compound & space group & functional & remark & result \\
\hline
melt-quenched amorphous Si$_{0.56}$Ca$_{0.44}$O$_x$N$_y$ (N/(N+O) = 0.19) & - & ML-r2SCAN+rVV10 & a learned potential made the glass & energy of formation from the elements -2.82 eV/atom \\
interface of K$_x$Na$_{1-x}$NbO$_3$ (x = 0.5) with K$_{0.5}$Ag$_{0.5}$Ta$_{0.25}$Sb$_{0.75}$O$_3$ on K$_{0.5}$Na$_{0.5}$Ta$_{0.25}$Nb$_{0.75}$O$_3$(001) & - & an ML model of a dielectric-dependent hybrid with spin–orbit coupling & this method failed a lab check & band offset CBM(second layer) − CBM(first layer) -0.19 eV \\
Gd$_2$SrK$_7$B$_{15}$O$_{30}$ & No. 155 & ML-HSE06 hybrid DFT & - & ε$_∞$ 2.31 \\
Sc4Co5In & P4/mmm & ML-r2SCAN meta-GGA & - & compression modulus 103 GPa \\